Estimates from a network trained on simulations for real and hypothetical materials (not first-principles results):

| crystal | space group | theory | bulk modulus B_0 [GPa] |
|---|---|---|---|
| Tl2NiGeO4 | P-1, #2 | ML-r²SCAN | 27.6 |
| K2TiMo3O12 | P321, #150 | ML-r²SCAN | 21.5 |
| Ca2PdMn | P4/mmm | ML-r²SCAN | 41.5 |
| Sc9In3O20 | Iba2, #45 | ML-r²SCAN | 166 |
| LaPd3B | P4mm, #99 | ML-r²SCAN | 137 |
| Ti2MoN4 | Cmcm, #63 | ML-r²SCAN | 293 |
| Sc2Zn3In | P6_3/mmc, #194 | ML-r²SCAN | 87 |
| Be4HgTe5 | P1, #1 | ML-r²SCAN+rVV10 | 56 |
| Zr2Sc14TiCu7Ge24Ru24 | Amm2, #38 | ML-r²SCAN | 171 |
| Ni2InSn | P21 | ML-r²SCAN | 124 |
| C6H9BrINO | P2_1/c, #14 | ML-r²SCAN+rVV10 | 11.4 |
| Mg3CoHg2As2Ir | Ibam, #72 | ML-r²SCAN | 80 |
| K4Ba2Y3Ir3IO24 | P-31c | ML-r²SCAN | 71 |
| HfTi4C5 | C2/m, #12 | ML-r²SCAN | 254 |
| Sc4P5Mg | P4/mmm, #123 | ML-r²SCAN | 94 |
| AuPt5Hg3 | P-3m1, #164 | ML-PBEsol | 183 |
| Pt3SiBi2 | Cmcm | ML-r²SCAN+rVV10 | 136 |
| La2Zr6NbN8 | R3m, #160 | ML-r²SCAN | 214 |
| SrNb5O8 | P4/m, #83 | ML-PBEsol | 191 |
| BaCu5ZnP2 | P4/mmm, #123 | ML-r²SCAN | 82 |
| Ca2MoO5 | P21/c | ML-r²SCAN | 88 |
| Zr4AuAs | P4/mcc | ML-r²SCAN+rVV10 | 132 |
| Na2MgSiO4 | Pc, #7 | ML-r²SCAN+rVV10 | 83 |
| TlRh5S8 | C2/m, #12 | ML-r²SCAN | 81 |